These calculated values have been blurred a little, so none is exact.

Density functional theory with approximate HSE06 hybrid DFT puts the transition level above valence band (-6/-7) for a pair made of a silicon atom occupying a hafnium lattice site and a tantalum atom occupying a hafnium lattice site in o-HfO2 (Pca21) (remark: some electrons of Si_Hf–Ta_Hf(-6) may be the host's own; Si_Hf–Ta_Hf(-6) may not be converged; some electrons of Si_Hf–Ta_Hf(-7) may be the host's own; Si_Hf–Ta_Hf(-7) may not be converged; the host may rearrange around Si_Hf–Ta_Hf(-6)) at 5.86 eV.
For a pair made of an aluminum atom occupying a hafnium lattice site and a niobium atom occupying a hafnium lattice site in monoclinic HfO2 (P21/c), the approximate PBE0 transition level above valence band (0/-1) is about 4.04 eV.
Next is a pair made of a germanium atom occupying a lanthanum lattice site and a zirconium atom occupying a lanthanum lattice site in hexagonal La2O3 (P-3m1) (remark: Ge_La–Zr_La(0) has rearranged away from the named sites; the host may rearrange around Ge_La–Zr_La(0)), where approximate r2SCAN meta-GGA puts the transition level above valence band (0/-2) at about 3.99 eV.
Estimated transition level above valence band (+1/0) for a pair made of a calcium atom occupying a gallium lattice site and the hydrogen interstitial in beta-Ga2O3 (C2/m) (approximate HSE06 hybrid DFT): about 0.33 eV.
The short answer is that the approximate HSE06 hybrid DFT transition level above valence band (+2/0) for a pair made of a fluorine atom occupying an oxygen lattice site and the hydrogen interstitial in quartz-type GeO2 is 3.81 eV.
Our approximate HSE06 hybrid DFT estimate of the transition level above valence band (+1/0) for a pair made of substitutional indium and the copper interstitial in Si (remark: at or just beyond a band edge in HSE06) is about 0.13 eV.
Approximate r2SCAN meta-GGA puts the transition level above valence band (0/-1) for a pair made of a beryllium atom occupying a gallium lattice site and a lithium atom occupying a gallium lattice site in beta-Ga2O3 at 1.25 eV.
Next is an oxygen vacancy defect in tetragonal rutile SnO2, where approximate PBE0 puts the transition level above valence band (+1/0) at about 3.08 eV.
Turning to a pair made of a tin atom occupying a hafnium lattice site and the copper interstitial in monoclinic HfO2, the approximate HSE06 hybrid DFT transition level above valence band (+3/+2) amounts to about 1.32 eV.
Checked the approximate r2SCAN meta-GGA transition level above valence band (+1/0) for a lithium atom occupying a beryllium lattice site in wurtzite BeO (P63mc) and got -0.22 eV.
For a pair made of a silicon atom occupying an yttrium lattice site and a silicon atom occupying an yttrium lattice site in bixbyite Y2O3 (remark: the host may rearrange around Si_Y–Si_Y(+4)), we find the approximate HSE06 hybrid DFT transition level above valence band (+4/+3) to be about -0.4 eV.
The value we adopt for the approximate PBE0 transition level above valence band (+3/0) of a nitrogen atom occupying an oxygen lattice site in ZnO (remark: the host may rearrange around N_O(+3)) is 1.01 eV.
At the approximate r2SCAN meta-GGA level, the transition level above valence band (+6/+5) for a pair made of a nitrogen atom occupying an oxygen lattice site and the lithium interstitial in monoclinic HfO2 (P21/c) (remark: N_O–Li_i(+6) may not be converged; N_O–Li_i(+5) may not be converged) is about 0.01 eV.
For a system consisting of a pair made of a zirconium atom occupying an aluminum lattice site and an aluminum vacancy defect in AlN, the approximate r2SCAN meta-GGA transition level above valence band (0/-1) is 1.4 eV.
